Formula	Symmetry	Method	Estimated band gap [eV]
rhombohedral CrAuPt14	R-3m, rhombohedral	ML-DFT (r2SCAN)	0.00
monoclinic Cs3K3Hf2Sc6S16	C2/c, monoclinic	ML-r2SCANh	2.59
trigonal Ta8Ga2C3N3	P-3m1, trigonal	ML-DFT (r2SCAN)	0.00
Ca2Cu2AgPd	I4/mmm	ML-DFT (r2SCAN)	0.00